Estimates, from a fitted model

Here we consider Ni9B2Pd4, which has an ML-estimated hardness H of 5.1 GPa.
Here we consider CuGe4, which has an ML-estimated hardness H of 4.0 GPa.
Here we consider Ni3Cr, which has an ML-estimated hardness H of 3.5 GPa.
Here we consider orthorhombic ZrWSi (space group Pnma), which has an ML-estimated hardness H of 15 GPa.